Estimated by a model fitted to DFT

{"formula": "pyrochlore Bi2Ir2O7 (111) on A15 Nb3Te (111)", "xc": "estimated r2SCAN+rVV10", "ideal work of separation [J/m²]": 3.9}